type-I clathrate Ba₄Pd₃Si₂₀
functional: ML-r2SCAN, quasi-harmonic to first order
direction-averaged linear expansion coefficient α_L(300 K) computed with the r2SCAN functional: 9.8 ppm/K